Machine-learning estimates, not calculations

ML-predicted r2SCAN+rVV10 run on P42/mnm IrO2(100) on Cmcm TaB(001) finished: work of separation = 5 J m⁻²